Surrogate-model predictions

ML-estimated r2SCAN+rVV10 predicts that orthorhombic dimolybdenum carbide (010) deposited on cubic ErMg(110) has an interfacial work of separation of 3.7 J/m2.
ML-estimated r2SCAN+rVV10 gives P42/mnm TaO2(101) on P42/mnm SnO2(101) (remark: this method failed a lab check: work of separation) an interfacial work of separation of 3.8 J/m2.
ML-estimated r2SCAN+rVV10 predicts that Fm-3m Xe(110) on P4mm PbTiO3(100) has an interfacial work of separation of 0.2 J/m2.
ML-estimated r2SCAN+rVV10 gives P42/mnm IrO2(110) on Pm-3m LaMg(100) an interfacial work of separation of 4.9 J/m2.
ML-estimated r2SCAN+rVV10 gives trigonal discandium carbide (0001) deposited on hexagonal tantalum disilicide (0001) an interfacial work of separation of 3.6 J/m2.
ML-estimated r2SCAN+rVV10 predicts that monoclinic niobium triselenide (001) deposited on cubic titanium nitride (100) has an interfacial work of separation of 1 J/m2.
ML-estimated r2SCAN+rVV10 predicts that hexagonal cobalt(10-11) deposited on hexagonal tungsten diselenide (0001) (remark: this method failed a lab check: work of separation) has an interfacial work of separation of 0.9 J/m2.
ML-estimated r2SCAN+rVV10 gives cubic MgSe2(100) deposited on orthorhombic magnesium tetraboride (101) an interfacial work of separation of 1.9 J/m2.
ML-estimated r2SCAN+rVV10 gives orthorhombic YGe(010) deposited on orthorhombic vanadium monoboride (010) an interfacial work of separation of 3.1 J/m2.
ML-estimated r2SCAN+rVV10 predicts that cubic AuZn(111) deposited on cubic rubidium fluoride (100) (remark: this method failed a lab check: work of separation) has an interfacial work of separation of 0.4 J/m2.
ML-estimated r2SCAN+rVV10 predicts that tetragonal NbRu(101) deposited on tetragonal krypton difluoride (112) (remark: this method failed a lab check: work of separation) has an interfacial work of separation of 6 J/m2.
ML-estimated r2SCAN+rVV10 predicts that cubic potassium sulfide (111) deposited on tetragonal zirconia(100) has an interfacial work of separation of 0.5 J/m2.